These calculated values have been blurred a little, so none is exact

Within approximate HSE06, a copper interstitial defect paired with hafnium-site zirconium (Cu_i–Zr_Hf) in baddeleyite-type HfO2 is found to have a charge-state transition level (+/-) referenced to the VBM of 4.71 eV. A carbon self-interstitial paired with silicon-site phosphorus (C_i–P_Si) in 4H-SiC was studied in approximate HSE06, where its charge-state transition level (0/-) referenced to the VBM equals 1.68 eV. A nitrogen vacancy defect paired with gallium-site beryllium (VN–BeGa) in wurtzite GaN (space group P6_3mc) was studied in approximate HSE06, where its charge-state transition level (2+/0) referenced to the VBM equals 0.79 eV. Within approximate HSE06, C on N's site next to a vacancy of Al in wurtzite AlN (space group P63mc) (remark: C_N–v_Al(+2) can rearrange into a lower defect; C_N–v_Al(+2) may not be converged; C_N–v_Al can rearrange into a lower defect) is found to have a charge-state transition level (2+/2-) referenced to the VBM of 2.91 eV. An indium vacancy defect paired with oxygen-site nitrogen (VIn–NO) in InGaZnO4 (space group P2/m) (ordered alloy) was studied in approximate HSE06 (remark: N_O–v_In(+4) may not be converged; N_O–v_In(+2) may not be converged), where its charge-state transition level (4+/2+) referenced to the VBM equals 0.71 eV. Within approximate HSE06, hafnium-site tantalum paired with oxygen-site nitrogen (TaHf–NO) in HfZrO4 (space group Pc) (ordered alloy) is found to have a charge-state transition level (4+/3+) referenced to the VBM of 1.69 eV. Aluminum-site hafnium (HfAl) in θ-Al2O3 (space group C2/m) was studied in approximate HSE06, where its charge-state transition level (+/0) referenced to the VBM equals 5.72 eV. An oxygen vacancy defect paired with zirconium-site niobium (VO–NbZr) in monoclinic ZrO2 (space group P2_1/c) was studied in approximate HSE06, where its charge-state transition level (3+/2+) referenced to the VBM equals 3.72 eV.